Neural-network predictions for real and hypothetical materials:

With ML-r2SCAN meta-GGA, we obtain for the (11-20) surface of SrInAlF6 in P3m1 a surface energy of 0.39 J/m2.
Calculations on ZnSe0.875Te0.125/CdSe on ZnTe(001) with ML-HSE06 + spin-orbit coupling (remark: this method failed a lab check) yield an electron barrier from the first layer into the second of -0.59 eV.
With ML-HSE06 + spin-orbit coupling, we obtain for the In₀.₃₁₂₅Al₀.₅₆₂₅Ga₀.₁₂₅P/In₀.₅Al₀.₂₅Ga₀.₂₅As₀.₃₁₂₅P₀.₆₈₇₅ heterojunction, coherently strained to (001)-oriented InP (remark: this method failed a lab check) an electron barrier from the first layer into the second of 0.03 eV.
With ML-HSE06 hybrid DFT, we obtain for amorphous Si₂₃.₁Sc₁₁.₉Y₁.₁O₆₀N₃.₈ (remark: a learned potential made the glass) a predicted gap with tail states of 4.97 eV.
With ML-r2SCAN meta-GGA, we obtain for Y3RhGa3Al2 in P-62m an energy of formation of -0.80 eV/atom.
With ML-r2SCAN with hybrid band edges, we obtain for amorphous Ta0.7Zr0.3O2.35 on GaN (remark: a learned potential made the glass; this method failed a lab check) an electron barrier of 1.31 eV.
Calculations on Ru2V2Mo5 in P1 with ML-r2SCAN meta-GGA yield an energy of formation of -0.08 eV/atom.
With ML-r2SCAN meta-GGA, we obtain for the (110) surface of Zn2OTe in I-42d (from the bulk band edges) an ionization energy of 5.30 eV.
Calculations on MnGe₂Se₄ in R3̄m with ML-r2SCAN meta-GGA yield a predicted band gap of 0.00 eV.
With ML-HSE06 hybrid DFT, we obtain for the (101̄1) surface of ZrZnN₂ in P3m1 (from the bulk band edges) an ionization energy of 4.75 eV.
Calculations on CoLaP₂ in P4/nmm with ML-r2SCAN meta-GGA yield a bulk modulus of 103 GPa.
Calculations on amorphous AgTe₉ with ML-r2SCAN+rVV10 (remark: a learned potential made the glass) yield a Young's modulus of 24.2 GPa.
With ML-r2SCAN+rVV10, we obtain for face-centered cubic Pd(110)/hexagonal Ti₂InN(0001) (remark: this method failed a lab check) a work of separation of 5.56 J/m².
Calculations on the cubic NiAl(110)/scheelite HfGeO₄(001) contact with ML-r2SCAN+rVV10 with HSE06 band edges (remark: this method failed a lab check) yield an electron barrier of 1.51 eV.
With ML-r2SCAN+rVV10, we obtain for tetragonal Co₂B(101)/trigonal La₂O₃(0001) (remark: this method failed a lab check) a work of separation of 1.64 J/m².
With ML-HSE06 + spin-orbit coupling, we obtain for Hg0.5Cd0.5S0.625Se0.375/Zn0.125Mg0.875S0.375Te0.625 on ZnS0.25Te0.75(001) (remark: this method failed a lab check) a hole barrier from the first layer into the second of -0.24 eV.